{"formula": "monoclinic Cd2B2SeS4", "sg": "Pm", "xc": "ML-r2SCAN+rVV10", "lattice vibrational free energy at 1000 K [meV/atom]": -322}
{"formula": "trigonal Bi2Ag2EuBa", "sg": "P-3m1", "xc": "ML-r2SCAN+rVV10", "Debye temperature [K]": 187}
{"formula": "triclinic C10H16Cu3N10Cd", "sg": "P-1", "xc": "ML-r2SCAN+rVV10", "minimum lattice thermal conductivity [W/m·K]": 0.830}
{"formula": "Mg2Pt5BeB2", "sg": "C2/m", "xc": "ML-r2SCAN", "reflection dip wavelength λ_dip [nm]": 532}
{"formula": "Mg2GaWO6", "sg": "P1", "xc": "ML-r2SCAN+U", "lattice vibrational free energy at 298 K [meV/atom]": 50}
{"formula": "monoclinic MgTlCsSe2", "sg": "C2/m", "xc": "ML-r2SCAN + SOC", "spin splitting Δ_CB [meV]": 0.0}
{"formula": "trigonal Nb3In2HS6", "sg": "P-3c1", "xc": "ML-r2SCAN", "worst-axis resistivity scaling figure of merit ρ_0 × λ [×10⁻¹⁶ Ω m²]": 157}
{"formula": "rhombohedral Ac2Si3Te6", "sg": "R-3m", "xc": "ML-r2SCAN+rVV10", "conduction-band effective mass parallel to the ab plane [m₀]": 0.35}
{"formula": "rhombohedral AlMgY3", "sg": "R-3c", "xc": "ML-r2SCAN", "Fermi-level DOS including spin-orbit effects [per eV per atom]": 0.627}
{"formula": "triclinic Sn4Y2BaSe6S4", "sg": "P1", "xc": "ML-r2SCAN", "ε_ionic": 13.7}
{"formula": "BiPtS3", "sg": "P-1", "case": "neutral S vacancy", "xc": "ML-r2SCAN+rVV10", "vacancy-induced change in total magnetic moment [μB]": 0.001}
{"formula": "rhombohedral SrCo2B", "sg": "R3m", "xc": "ML-r2SCAN", "imaginary part of the interband dielectric function at 3 eV": 9.2}
{"formula": "monoclinic KTeI3", "sg": "P2_1/c", "xc": "ML-HSE06", "net spin moment [μB/atom]": 0.000}
{"formula": "tetragonal Ba2Cr2Sn3GePt2Au5", "sg": "P-4m2", "xc": "ML-r2SCAN", "imaginary part of the interband dielectric function at 3 eV": 10.6}
{"formula": "Pmc21 AlGaN2(010) [wurtzite (10-10)] on P21/c HfO2(10-1)", "xc": "ML-r2SCAN+rVV10 with HSE06 band edges", "conduction band offset ΔE_c (positive if lower in HfO2) [eV]": -0.20}
{"formula": "monoclinic TiZr6Hf3Ge2Se24", "sg": "C2/m", "case": "calculated at 300 K", "xc": "ML-r2SCAN+rVV10", "lattice thermal conductivity [W/m·K]": 2.76}
{"formula": "non-crystalline 30Al2O3-46.2ZrO2-13.1La2O3-10.8Ta2O5 (mol%)", "xc": "ML-r2SCAN with HSE06's shift", "remark": "a learned potential made the glass; this method failed a lab check", "optical constant n at 633 nm": 1.985}
{"formula": "rhombohedral Au3Ni8Zn2Ba3", "sg": "R-3m", "xc": "ML-HSE06", "bandgap calculated with spin–orbit coupling (SOC) [eV]": 0.01}
{"formula": "tetragonal PtIrRhNi", "sg": "P4mm", "xc": "ML-r2SCAN", "d(log moment)/d(log volume)": 5.95}
{"formula": "tetragonal Pb3Ag6Cu3Ta5Se20", "sg": "P-42m", "xc": "ML-r2SCAN+rVV10", "atomization energy per atom [eV per atom]": 4.19}
{"formula": "trigonal Nb2SeS2", "sg": "P-3m1", "xc": "ML-r2SCAN+rVV10", "tensile modulus [GPa]": 80}
{"formula": "triclinic C7H9AuN4S2", "sg": "P-1", "xc": "ML-r2SCAN+rVV10 shifted to the HSE06 gap", "double refraction at long wavelengths": 0.34}
{"formula": "orthorhombic GaTi3C", "sg": "Cmmm", "case": "neutral C vacancy, under carbon-rich conditions", "xc": "ML-r2SCAN", "net magnetic moment change Δμ [μB]": 0.01}
{"formula": "monoclinic Bi2SeSI2", "sg": "Pm", "xc": "ML-r2SCAN+rVV10", "energy separation between the two highest valence bands [eV]": 0.079}